Neural-network predictions for known or invented materials (not first-principles results):

We ran ML-r2SCAN+rVV10 on Y6P2Te3S (space group C2/m) and found that its elastic constant (C12) is 35 GPa. We ran ML-r2SCAN+rVV10 on Y2CaSb4 (space group P-4m2) and found that its elastic constant (C12) is 52 GPa. When RaTi8Al4O23 (space group P-62c) is calculated with ML-r2SCAN, the elastic constant (C12) is 139 GPa. When AgVTa2O7 (space group P21/c, #14) is calculated with ML-r2SCAN+U, the elastic constant (C12) is 125 GPa. When ZrTi5 (space group C2/c, #15) is calculated with ML-r2SCAN, the elastic constant (C12) is 73 GPa. We ran ML-r2SCAN on SrCeGa2Ir4 (space group Amm2, #38) and found that its elastic constant (C12) is 101 GPa. We ran ML-r2SCAN on ScMgPdPt (space group F-43m) and found that its elastic constant (C12) is 121 GPa. When GdTi4Ge2 (space group Pnnm, #58) is calculated with ML-r2SCAN, the elastic constant (C12) is 79 GPa.